Crystal & Functional & Interface energy [J/m²] \\
\hline
RhGa/Si(001) interface & ML-r²SCAN & 0.40 \\
Ni2Ga3 on BP(001) & ML-r²SCAN & 1.37 \\
YTe/InAlAs$_{2}$(110) interface & ML-r²SCAN & -0.15 \\
ZrGe$_{2}$/ZnTe(110) interface & ML-r²SCAN & 0.62 \\
ZrNi/AlN(000-1) interface & ML-r²SCAN & 1.83 \\
PtSi/O-terminated diamond(001) interface & ML-r²SCAN & -1.66 \\
Rh$_{2}$Sn/c-BN(001) interface & ML-r²SCAN & 4.62 \\
Cd/Ga$_{2}$AsSb(001) interface & ML-r²SCAN & 0.47 \\
V$_{3}$Pd/CdSe(0001) interface & ML-r²SCAN & 0.54 \\
LaRh$_{3}$/InAlP$_{2}$(110) interface & ML-r²SCAN & -0.75 \\
Hf$_{5}$Ge$_{3}$/β-Ga$_{2}$O$_{3}$(-201) interface & ML-r²SCAN & -3.08 \\
HfGa$_{3}$/F-terminated diamond(111) interface & ML-r²SCAN & -4.25 \\